Approximate values: calculated results with some random noise added.

The approximate HSE06 + spin-orbit coupling data give the Ev(ZnSe) - Ev(Zn₀.₄₃₇₅Mg₀.₅₆₂₅S) for the ZnSe–Mg₀.₅₆₂₅Zn₀.₄₃₇₅S heterointerface (substrate: GaAs(001)) as 1.08 eV.
Turning to Hg0.5Zn0.5S/AlAs on Ge(110), the approximate HSE06 + spin-orbit coupling Ev(Hg₀.₅Zn₀.₅S) - Ev(AlAs) amounts to about -0.66 eV.
As for the GaSb₀.₆₈₇₅As₀.₃₁₂₅–AlSb₀.₆₈₇₅P₀.₃₁₂₅ heterointerface (substrate: InP(001)), the Ev(GaAs₀.₃₁₂₅Sb₀.₆₈₇₅) - Ev(AlP₀.₃₁₂₅Sb₀.₆₈₇₅) with approximate HSE06 + spin-orbit coupling comes out at about 0.43 eV.
The Ev(In₀.₅₆₂₅Al₀.₄₃₇₅As) - Ev(In₀.₀₆₂₅Al₀.₉₃₇₅As₀.₅₆₂₅Sb₀.₄₃₇₅) obtained with approximate HSE06 + spin-orbit coupling for the Al₀.₄₃₇₅In₀.₅₆₂₅As–In₀.₀₆₂₅Al₀.₉₃₇₅As₀.₅₆₂₅Sb₀.₄₃₇₅ heterointerface (substrate: InP(001)) is -0.3 eV.
What does approximate HSE06 + spin-orbit coupling give for the Ev(In₀.₅₆₂₅Ga₀.₄₃₇₅As₀.₈₁₂₅P₀.₁₈₇₅) - Ev(In₀.₄₃₇₅Ga₀.₅₆₂₅As) of In0.5625Ga0.4375As0.8125P0.1875/In0.4375Ga0.5625As on InP(001)? about -0.09 eV.
Approximate HSE06 + spin-orbit coupling | ZnS0.4375Se0.5625/Hg0.125Zn0.875Se on ZnSe(001) | Ev(ZnS₀.₄₃₇₅Se₀.₅₆₂₅) - Ev(Hg₀.₁₂₅Zn₀.₈₇₅Se) | about -0.30 eV
Evaluating the Ev(KNbO₃) - Ev(SrZrO₃) for the KNbO₃–SrZrO₃ heterointerface (substrate: KNbO₃(001)) with approximate dielectric-dependent hybrid + spin-orbit coupling gives 0.7 eV.
The Ev(ZnSe) - Ev(Hg₀.₁₈₇₅Zn₀.₈₁₂₅Se) for ZnSe/Hg0.1875Zn0.8125Se on GaAs(001), according to approximate HSE06 + spin-orbit coupling, is -0.20 eV.
For reference, the approximate HSE06 + spin-orbit coupling Ev(Al₀.₆₈₇₅Ga₀.₃₁₂₅As) - Ev(In₀.₅₆₂₅Ga₀.₄₃₇₅P) for the Ga₀.₃₁₂₅Al₀.₆₈₇₅As–Ga₀.₄₃₇₅In₀.₅₆₂₅P heterointerface (substrate: GaAs(001)) is about 0.19 eV.
We consider the Zn₀.₅Cd₀.₅Se₀.₉₃₇₅Te₀.₀₆₂₅–Zn₀.₈₁₂₅Mg₀.₁₈₇₅S₀.₂₅Te₀.₇₅ heterointerface (substrate: InP(001)), for which the approximate HSE06 + spin-orbit coupling Ev(Zn₀.₅Cd₀.₅Se₀.₉₃₇₅Te₀.₀₆₂₅) - Ev(Zn₀.₈₁₂₅Mg₀.₁₈₇₅S₀.₂₅Te₀.₇₅) is -0.5 eV.
The approximate dielectric-dependent hybrid + spin-orbit coupling functional places the Ev(SrZr₀.₇₅Ti₀.₂₅O₃) - Ev(KTaO₃) for SrZr0.75Ti0.25O3/KTaO3 on BaTiO3(001) at 0.1 eV.
For the InP₀.₃₇₅As₀.₆₂₅–Al₀.₈₁₂₅In₀.₁₈₇₅As heterointerface (substrate: InP(001)), the Ev(InAs₀.₆₂₅P₀.₃₇₅) - Ev(In₀.₁₈₇₅Al₀.₈₁₂₅As) at the approximate HSE06 + spin-orbit coupling level of theory is 0.3 eV.
In the case of the GaSb₀.₆₈₇₅As₀.₃₁₂₅–InAs heterointerface (substrate: GaAs₀.₃₁₂₅Sb₀.₆₈₇₅(001)), the Ev(GaAs₀.₃₁₂₅Sb₀.₆₈₇₅) - Ev(InAs) from approximate HSE06 + spin-orbit coupling is about 0.30 eV.
Turning to the Ga₀.₈₁₂₅Al₀.₁₈₇₅P–Ga₀.₆₂₅Al₀.₃₇₅P heterointerface (substrate: Al₀.₃₇₅Ga₀.₆₂₅P(001)), the approximate HSE06 + spin-orbit coupling Ev(Al₀.₁₈₇₅Ga₀.₈₁₂₅P) - Ev(Al₀.₃₇₅Ga₀.₆₂₅P) amounts to -0.09 eV.
Approximate HSE06 + spin-orbit coupling | the Ge–In₀.₃₁₂₅Ga₀.₆₈₇₅As₀.₃₁₂₅P₀.₆₈₇₅ heterointerface (substrate: AlAs₀.₉₃₇₅P₀.₀₆₂₅(110)) | Ev(Ge) - Ev(In₀.₃₁₂₅Ga₀.₆₈₇₅As₀.₃₁₂₅P₀.₆₈₇₅) | 0.86 eV
Here the Ev(Al₀.₉₃₇₅Ga₀.₀₆₂₅N) - Ev(Al₀.₀₆₂₅Ga₀.₉₃₇₅N) for the Ga₀.₀₆₂₅Al₀.₉₃₇₅N–Ga₀.₉₃₇₅Al₀.₀₆₂₅N heterointerface (substrate: GaN(0001)) (remark: this method failed a lab check: barrier for holes) is given by approximate HSE06 + spin-orbit coupling as -0.3 eV.
